Q: What does an ML model of a dielectric-dependent hybrid with spin–orbit coupling give for K0.5Na0.5TaO3/SrSn0.5Ge0.5O3 on KTaO3(001) (remark: this method failed a lab check)?
A: The electron barrier from K0.5Na0.5TaO3 into SrSn0.5Ge0.5O3 is -0.5 eV.

Q: What does an ML model of a dielectric-dependent hybrid with spin–orbit coupling give for the interface of PbZr0.25Sn0.75O3 with BaSnO3, pseudomorphic on PrScO3(001) (remark: this method failed a lab check)?
A: The electron barrier from PbZr0.25Sn0.75O3 into BaSnO3 is -1.1 eV.

Q: What does an ML model of a dielectric-dependent hybrid with spin–orbit coupling give for the interface of NaNbO3 with K0.5Ag0.5SbO3, pseudomorphic on SrGeO3(001) (remark: this method failed a lab check)?
A: The electron barrier from NaNbO3 into K0.5Ag0.5SbO3 is -1.7 eV.

Q: What does an ML model of a dielectric-dependent hybrid with spin–orbit coupling give for the interface of La0.5Bi0.5ScO3 with Ba0.5Ca0.5SnO3, pseudomorphic on GdScO3(001) (remark: this method failed a lab check)?
A: The electron barrier from La0.5Bi0.5ScO3 into Ba0.5Ca0.5SnO3 is -1.3 eV.

Task: estimate the ML model of a dielectric-dependent hybrid with spin–orbit coupling result for the interface of BaSnO3 with AgNbO3, pseudomorphic on KTa0.5Nb0.5O3(001) (remark: this method failed a lab check).
Answer: electron barrier from BaSnO3 into AgNbO3 -0.2 eV

Task: estimate the ML model of a dielectric-dependent hybrid with spin–orbit coupling result for the interface of PbSn0.5Ti0.5O3 with KTaO3, pseudomorphic on BaSnO3(001) (remark: this method failed a lab check).
Answer: electron barrier from PbSn0.5Ti0.5O3 into KTaO3 -0.2 eV

Q: What does an ML model of a dielectric-dependent hybrid with spin–orbit coupling give for the interface of β-Al0.75Ga1.25O3 with β-Al1.5In0.25Ga0.25O3, pseudomorphic on β-AlGaO3(010) (remark: this method failed a lab check)?
A: The electron barrier from β-Al0.75Ga1.25O3 into β-Al1.5In0.25Ga0.25O3 is 0.1 eV.

Q: What does an ML model of a dielectric-dependent hybrid with spin–orbit coupling give for the interface of BaHf0.25Sn0.75O3 with LaAl0.5Y0.5O3, pseudomorphic on Ba0.5Pb0.5ZrO3(001) (remark: this method failed a lab check)?
A: The electron barrier from BaHf0.25Sn0.75O3 into LaAl0.5Y0.5O3 is 2.6 eV.